Machine-learning estimates, not calculations

4H-SiC, defect pair of a vanadium dopant on a silicon site and a vanadium dopant on a silicon site / ML-estimated DFT-HSE06 (remark: shallow levels aren't counted) / transition level above valence band (-1/-2): 2.59 eV